| compound | space group | case | theory | remark | result |
|---|---|---|---|---|---|
| GaAsSb (Sb content 6.25%)/gallium arsenide heterostructure, (001) orientation, at the in-plane lattice constant of GaAs₀.₉₃₇₅Sb₀.₀₆₂₅ | - | - | ML-HSE06 + spin-orbit coupling | this method failed a lab check | conduction band offset ΔEc (positive if lower in GaAs₀.₉₃₇₅Sb₀.₀₆₂₅) 0.05 eV |
| MoAl₅ deposited on Ga₂AsSb (001) | - | - | ML-r2SCAN meta-GGA | - | γ_int 1.04 J m⁻² |
| Ca3Pd2Ag | Cmmm | - | ML-r2SCAN meta-GGA | - | shear modulus 22.0 GPa |
| hexagonal dysprosium (0001) on orthorhombic platinum dioxide (010) | - | - | ML-r2SCAN+rVV10 | this method failed a lab check | work of separation 6.96 J m⁻² |
| a-LaHfAlOx (La:Hf:Al = 42:31:27) | - | - | ML-r2SCAN with HSE06's shift | a learned potential made the glass; this method failed a lab check | estimated Eg (Tauc) 5.60 eV |
| TlOH·4H₂O | P2₁/c, no. 14 | (010) face, from the bulk band edges | ML-r2SCAN+rVV10 | - | ionisation energy 6.17 eV |
| K₃TaSe₄ | Pnma, no. 62 | point defect Mg_K, growth conditions giving the lowest defect formation energy | ML-r2SCAN+rVV10 with HSE06 band edges | further charges may be stable | defect formation enthalpy with the Fermi energy at midgap 1.14 eV |
| ScMoO₄Br | C2/m, no. 12 | - | ML-r2SCAN meta-GGA | - | bulk modulus K 61 GPa |
| FrHAsO3Cl | P-1 | - | ML-r2SCAN meta-GGA | - | CBM effective mass 0.55 m_0 |
| Tm₂GaP | P6₃/mmc, no. 194 | point defect Vac_P×, μ_P at the P-rich limit | ML-r2SCAN meta-GGA | - | formation enthalpy 4.32 eV |
| a-Ge–Te–S (16 at.% Ge, 11 at.% Te and 73 at.% S) | - | - | ML-r2SCAN meta-GGA | a learned potential made the glass | static dielectric constant ε0 7.16 |
| BiPtO | P4/nmm, no. 129 | (113) face | ML-r2SCAN+rVV10 | - | work function 4.34 eV |